Estimates, from a fitted model

For each compound: ML-estimated E_g [eV]; ML-estimated thermal conductivity [W/(m K)]; ML-estimated heat of formation [eV per atom]; ML-estimated bulk modulus K [GPa]; ML-estimated Young's modulus [GPa]
Cs0.32In0.8Sn0.68Se2: 1.7 0.54 -0.67 22 31.9
In0.1Ge0.9Os: 0.53 7.1 -0.07 210 205
Cr2(SiS4)3: 1.5 2.72 -0.71 22 38.9
EuCsSiO4: 3.4 3.05 -3.11 68 87
Rb2Cr3Te3O16: 1.8 2.83 -1.71 66 97
Bi(GaSe2)3: 1.7 0.82 -0.62 34 47.9
BiO1.94Te0.06 (space group C2/c): 2.5 1.59 -1.17 79 95
Y(BrO3)3: 5.2 1.67 -0.67 37 48.7
AgNa2TaS4: 2.8 1.04 -1.03 21 20.8
InAs0.86Sb0.14: 0.25 8.0 -0.26 58 68
Ca2H3Cl: 3.4 4.11 -1.16 44 77
CdGa8Te13: 1.3 1.54 -0.50 33 44.5
ErV2BiSe0.04O7.96: 2.6 2.11 -2.53 120 112
Mg6V3CoN10: 1.7 6.6 -0.98 130 183
Lu0.65Dy0.35PSe4: 1.8 1.52 -0.96 33 39.5
MgSiAs1.75Sb0.25: 1.7 6.7 -0.37 65 73
KSmSiO4: 6.4 1.85 -3.31 90 113
LiBaN (space group F-43m): 1.2 2.09 -0.55 44 46.6
RbEuSiS4: 1.8 1.32 -1.56 29 35.4
KFePdSe3: 0.8 2.03 -0.67 22 25.6
K6Ta1.9Nb2.1S25: 2.0 0.95 -0.91 20 27.8
MoPb0.88Mg1.12O5 (space group C2/m): 3.8 1.77 -2.17 46 69
Tl2NbAgS4: 2.1 0.500 -0.63 25 25.4
Mn0.84Mg0.16SiN2: 3.7 9.8 -1.08 180 231